Estimated by a model fitted to DFT

{"compound": "InGaZnO4", "space_group": "P2/m", "system": "pair made of a Re-for-In substitution and a Co interstitial, alloy with ordered site occupancy", "method": "estimated HSE06", "remark": "shallow levels aren't counted", "transition level above valence band (+3/+2) [eV]": 1.71}
{"compound": "diamond cubic Si", "system": "pair made of a N substitutional and a vanadium substitutional", "method": "surrogate HSE06", "binding energy (positive if they attract) (between neutral defects) [eV]": 1.76}
{"compound": "zincite (ZnO)", "system": "pair made of a N-for-O substitution and a Cu interstitial", "method": "estimated HSE06", "binding energy (positive if they attract) (N_O(0) + Cu_i(+1) → N_O–Cu_i(+1)) [eV]": 0.97}
{"compound": "Si3N4", "space_group": "P63/m", "system": "Ge migration by the interstitial mechanism, β-phase, charge +4", "method": "estimated HSE06", "migration barrier [eV]": 0.5}
{"compound": "3C-SiC", "system": "pair made of a B-for-Si substitution and a F interstitial", "method": "surrogate HSE06", "remark": "shallow levels aren't counted", "transition level above valence band (0/-2) [eV]": 2.07}
{"compound": "AlAs", "space_group": "F-43m", "system": "Ca migration by the interstitial mechanism, zinc-blende, charge +2", "method": "ML-estimated r2SCAN", "migration barrier [eV]": 1.56}
{"compound": "cubic GaAs", "system": "pair made of a Ge-for-Ga substitution and a Na-for-Ga substitution", "method": "surrogate HSE06", "binding energy (positive if they attract) (between neutral defects) [eV]": 1.65}
{"compound": "HfZrO4", "space_group": "Pc", "system": "pair made of a Cd-for-Zr substitution and a Sc-for-Zr substitution, alloy with ordered site occupancy", "method": "ML-predicted HSE06", "binding energy (positive if they attract) (between neutral defects) [eV]": 0.68}
{"compound": "monoclinic HfO2", "space_group": "P21/c", "system": "B on Hf's site next to interstitial Na", "method": "ML-HSE06", "binding energy (positive if they attract) (B_Hf(-1) + Na_i(+1) → B_Hf–Na_i(0)) [eV]": 1.43}
{"compound": "alpha-Al2O3", "space_group": "R-3c", "system": "Ca on Al's site next to Nb on Al's site", "method": "ML-estimated HSE06", "binding energy (positive if they attract) (Fermi level at the valence band's top) [eV]": -0.38}
{"compound": "2H-AlN", "system": "pair made of a Li-for-Al substitution and a native N interstitial", "method": "estimated HSE06", "binding energy (positive if they attract) (Li_Al(-2) + N_i(0) → Li_Al–N_i(-2)) [eV]": 0.86}
{"compound": "alpha-quartz SiO2", "space_group": "P3221", "system": "Ag on Si's site next to As on Si's site", "method": "ML-predicted HSE06", "remark": "shallow levels aren't counted", "transition level above valence band (+1/0) [eV]": 0.96}